Values estimated by a neural network (not calculations):

## PdPtBi4 [P4/mmm]
ML-r2SCAN results
resistivity at 300 K: 20.5 μΩ cm

## Pt2AlSn [No. 194]
ML-r2SCAN results
resistivity at 300 K: 8.2 μΩ cm

## Mo5Ga2P [I4/mcm]
ML-r2SCAN results
resistivity at 300 K: 60 μΩ cm

## Bi5TeS4 [No. 166]
ML-r2SCAN results
resistivity at 300 K: 105 μΩ cm

## Y2In9Sb3Ru8 [P21/m]
ML-PBEsol+SOC results
resistivity at 300 K: 102 μΩ cm

## MgNiGe [No. 62]
ML-r2SCAN results
resistivity at 300 K: 18.8 μΩ cm

## La3Cu4Ge4 [No. 23]
ML-r2SCAN results
resistivity at 300 K: 48 μΩ cm

## Mg5Ga4Cu5As12 [Pbam]
ML-PBEsol results
resistivity at 300 K: 68 μΩ cm

## NbAl2C3 [No. 164]
ML-PBEsol results
resistivity at 300 K: 30.3 μΩ cm

## KRh3O6 [P63/m]
ML-r2SCAN results
resistivity at 300 K: 92 μΩ cm

## Al3Mn [No. 123]
ML-PBEsol+SOC results
resistivity at 300 K: 22.0 μΩ cm

## Cu3Se4 [P-3m1]
ML-r2SCAN results
resistivity at 300 K: 58 μΩ cm

## Ba3La16Be3Si3C [P63/mmc]
ML-r2SCAN results
resistivity at 300 K: 263 μΩ cm

## InPt5 [P6/mmm]
ML-r2SCAN results
resistivity at 300 K: 19.1 μΩ cm

## Zr3C2N [No. 129]
ML-r2SCAN results
resistivity at 300 K: 16.0 μΩ cm

## In2Au3Si5 [No. 36]
ML-r2SCAN results
resistivity at 300 K: 49 μΩ cm

## NbGaPt2 [No. 63]
ML-r2SCAN results
resistivity at 300 K: 45.2 μΩ cm

## Zn3As2 [R-3m]
ML-r2SCAN results
resistivity at 300 K: 66 μΩ cm

## Ti3InB4 [No. 187]
ML-PBEsol+SOC results
resistivity at 300 K: 14.3 μΩ cm

## Pt2Mn3 [I41/amd]
ML-PBEsol+SOC results
resistivity at 300 K: 33.3 μΩ cm

## La3Co4Ge4 [I-43m]
ML-r2SCAN results
resistivity at 300 K: 104 μΩ cm

## BaPdP [No. 129]
ML-r2SCAN results
resistivity at 300 K: 62 μΩ cm

## Li4Ga2Pd6Pt3 [No. 194]
ML-PBEsol+SOC results
resistivity at 300 K: 17.3 μΩ cm

## La4NiGe [No. 15]
ML-r2SCAN results
resistivity at 300 K: 229 μΩ cm

## TlTi3S6 [No. 20]
ML-PBEsol results
resistivity at 300 K: 108 μΩ cm

## SrPt4As12 [Fm-3m]
ML-PBEsol+SOC results
resistivity at 300 K: 82 μΩ cm

## InGa5Si5Ag12Sn [No. 164]
ML-r2SCAN results
resistivity at 300 K: 18.4 μΩ cm

## BaAu9Zn4 [I4/mcm]
ML-r2SCAN results
resistivity at 300 K: 23.9 μΩ cm

## V2PdPt [No. 9]
ML-r2SCAN results
resistivity at 300 K: 46.1 μΩ cm

## Ag14AuZn [Amm2]
ML-r2SCAN results
resistivity at 300 K: 3.82 μΩ cm

## Ti10Be4NbGe5B16 [No. 8]
ML-PBEsol results
resistivity at 300 K: 15.3 μΩ cm

## ErNiCo [Pnma]
ML-r2SCAN results
resistivity at 300 K: 49 μΩ cm